Surrogate-model predictions.

Fe(110) deposited on HfO₂(101) (tetragonal zirconia structure) by ML-r²SCAN+rVV10 with HSE06 band edges → electron Schottky barrier 2.2 eV